Estimates for ideal, clean interfaces

- film of cubic MgRh₂O₄ (100) on cubic InP (100): ML-predicted r2SCAN+rVV10 work of separation 3.1 J/m²
- R-3m PdCoO2(01-12) on Pm-3m TbZn(100): ML-predicted r2SCAN+rVV10 work of separation 3.9 J/m²
- film of cubic ThTe (110) on TiO₂ (112) (I4₁/amd): ML-predicted r2SCAN+rVV10 (remark: this method failed a lab check: work of separation) work of separation 1.7 J/m²
- Ti(0001) on NiSi(111) (MnP structure): ML-predicted r2SCAN+rVV10 (remark: this method has passed no lab check, and failed one on pairs that react) work of separation 4.6 J/m²
- film of Hf (0001) on C-terminated WC (0001) (tungsten carbide structure): ML-predicted r2SCAN+rVV10 (remark: this method has passed no lab check, and failed one on pairs that react) work of separation 8.1 J/m²
- film of orthorhombic SiS₂ (010) on tetragonal Rb₂HgO₂ (101): ML-predicted r2SCAN+rVV10 work of separation 0.2 J/m²
- Cmcm ZrSi(010) on Pnma La2TiO5(001): ML-predicted r2SCAN+rVV10 (remark: this method failed a lab check: work of separation) work of separation 1.7 J/m²
- film of orthorhombic HfSi (110) on TiO₂ (101) (I4₁/amd): ML-predicted r2SCAN+rVV10 (remark: this method failed a lab check: work of separation) work of separation 1.3 J/m²
- film of RuAl (110) on CaSnO₃ (001) (orthorhombic perovskite structure): ML-predicted r2SCAN+rVV10 (remark: this method failed a lab check: a work of adhesion's change between two substrates) work of separation 2.2 J/m²
- Pnma PdSi(101) on Fd-3m Ge(111): ML-predicted r2SCAN+rVV10 (remark: this method failed a lab check: work of separation) work of separation 1.9 J/m²
- film of hexagonal CuI (101̄0) on tetragonal SrMoO₄ (101): ML-predicted r2SCAN+rVV10 work of separation 0.2 J/m²
- Cmcm HfGe2(010) on Cmc21 Sr2Nb2O7(010): ML-predicted r2SCAN+rVV10 (remark: this method failed a lab check: work of separation) work of separation 1.9 J/m²
- film of trigonal ZrTe₂ (0001) on cubic LaH₂ (111): ML-predicted r2SCAN+rVV10 work of separation 1.7 J/m²
- film of cubic Ge (110) on orthorhombic CaNb₂O₆ (100): ML-predicted r2SCAN+rVV10 work of separation 0.5 J/m²
- film of cubic FeNi₃ (110) on tetragonal GeO₂ (110): ML-predicted r2SCAN+rVV10 (remark: this method failed a lab check: work of separation) work of separation 1.5 J/m²
- film of rhombohedral Ni₃C (112̄3) on cubic LuMg (110): ML-predicted r2SCAN+rVV10 work of separation 4 J/m²
- film of monoclinic HgCdO₂ (100) on monoclinic ScNbO₄ (111̄): ML-predicted r2SCAN+rVV10 work of separation 1.4 J/m²
- P6/mmm YSi2(10-11) on Fm-3m MgO(100): ML-predicted r2SCAN+rVV10 (remark: this method failed a lab check: work of separation) work of separation 0.4 J/m²
- I4/m Nb4N5(001) on Pca21 HfO2(100): ML-predicted r2SCAN+rVV10 (remark: this method failed a lab check: work of separation) work of separation 2.7 J/m²
- film of orthorhombic BaNb₂O₆ (001) on monoclinic AlNbO₄ (001): ML-predicted r2SCAN+rVV10 work of separation 0.7 J/m²
- film of orthorhombic Pd₂B (101) on tetragonal PbTiO₃ (100): ML-predicted r2SCAN+rVV10 (remark: this method failed a lab check: work of separation) work of separation 1 J/m²
- film of hexagonal BeO (101̄0) on trigonal CaSb₂O₆ (101̄2): ML-predicted r2SCAN+rVV10 work of separation 1 J/m²
- film of cubic PtAs₂ (110) on rhombohedral CsICl₂ (011̄2): ML-predicted r2SCAN+rVV10 work of separation 0.8 J/m²
- film of tetragonal In (101) on cubic Fe₃Al (110): ML-predicted r2SCAN+rVV10 work of separation 2.2 J/m²